Estimates, from a fitted model

Columns: ML-estimated longitudinal sound velocity [km/s]; ML-estimated Debye θ [K]
F2 | 2.49, 157
SiHg2H2O5 | 3.69, 231
AlRh2C | 6.2, 413
Ti2AlC0.93N0.07 | 8.6, 715
PrTe2S | 3.65, 191
InGa7As8 | 4.83, 322
KGa2InS5 | 3.73, 232
Fd-3m MnNi2 | 5.6, 419
Y3InN | 5.7, 368
HfAu2 | 3.62, 214
K8Zn16.8Cu1.2Sb28 | 3.43, 205
Li3ClO | 7.1, 617
Mg3S2 | 6.7, 451
CaP2 | 6.0, 401
H7Cl3O14 | 3.56, 270
OAu2 | 2.91, 99.1
Fe2.98Co0.02S | 5.4, 332
YIn5N6 | 5.7, 381
LiTlBa4N4 | 3.52, 206
Li0.05Ag0.95BiSe2 | 3.04, 168
ZnTiNi2N2 | 6.7, 447
K8Zn16.04Ni1.96As28 | 3.87, 237
Sr1.25Ba3.75Nb5O17 | 5.7, 396